Calculated results with some random noise added

- zircon, ZrSiO4, La_Zr-N_O complex: approximate HSE06 (remark: La_Zr–N_O(+3) may not be converged; the host may rearrange around La_Zr–N_O(+3); the host may rearrange around N_O(+4)) energy gain upon La_Zr(-1) + N_O(+4) → La_Zr–N_O(+3) 1.14 eV
- α-Al2O3 (R-3c), Hf_Al-Si_Al complex: approximate HSE06 complex binding energy, Hf_Al(+1) + Si_Al(+1) → Hf_Al–Si_Al(+2) -0.35 eV
- monoclinic Ga2O3, Be on Ga's site next to Cl on O's site: approximate HSE06 neutral complex dissociation energy 4.46 eV
- baddeleyite-type HfO2, complex of the Ti-on-Hf substitution and the C-on-O substitution at nearest-neighbour separation: approximate HSE06 charge-conserving binding energy for C_O(+4) + Ti_Hf(0) → C_O–Ti_Hf(+4) 0.62 eV
- diamond cubic Si, Au_Si-B_Si complex: approximate HSE06 complex binding energy, Au_Si(+1) + B_Si(-1) + h⁺ → Au_Si–B_Si(+1) 0.5 eV
- α-quartz GeO2, Ge vacancy beside F on the O site: approximate HSE06 (remark: F_O–v_Ge can rearrange into a lower defect; v_Ge can rearrange into a lower defect) binding energy of the 0 complex 3.61 eV
- bixbyite In2O3, nearest-neighbour configuration of one C atom in place of a host O atom and a single H interstitial: approximate HSE06 reaction energy gain for C_O(+2) + H_i(+1) + 4 e⁻ → C_O–H_i(-1) 1.24 eV
- germanium, vacancy on the Ge sublattice adjacent to Ga substituting for Ge: approximate HSE06 binding energy (positive if they attract) (Fermi level at mid-gap) 0.33 eV